Estimated by a model fitted to DFT

1. zinc monoxide, N_O-Feᵢ pair: ML-estimated hybrid DFT (HSE06) binding energy (positive if they attract) (N_O(-1) + Fe_i(+1) → N_O–Fe_i(0)) 0.96 eV
2. 2H-molybdenum(IV) sulfide, Hf_Mo-Hᵢ pair: estimated hybrid DFT (HSE06) (remark: shallow levels aren't counted) transition level above valence band (0/-1) 0.15 eV
3. zinc-blende boron nitride, La_B-V_B pair: ML-estimated hybrid DFT (HSE06) binding energy (positive if they attract) (La_B(0) + v_B(0) → La_B–v_B(0)) 2.91 eV
4. zircon-type hafnium(IV) silicate, O_Si-Sb_Si pair: ML-estimated hybrid DFT (HSE06) (remark: shallow levels aren't counted) transition level above valence band (-3/-5) 6.04 eV
5. aluminium nitride, Sc_Al-Se_N pair: ML-estimated hybrid DFT (HSE06) (remark: shallow levels aren't counted) transition level below conduction band (+3/+1) 5.34 eV
6. SiC (F-43m), Mg migration by the interstitial mechanism, 3C, charge +2: ML-estimated DFT (r2SCAN) migration barrier 2.37 eV
7. gallium monophosphide, Zn_Ga-Mnᵢ pair: ML-estimated hybrid DFT (HSE06) binding energy (positive if they attract) (Fermi level at mid-gap) 0.7 eV
8. anatase (titanium(IV) oxide), In_Ti-Naᵢ pair: ML-estimated hybrid DFT (HSE06) (remark: shallow levels aren't counted) transition level above valence band (+1/0) 0.73 eV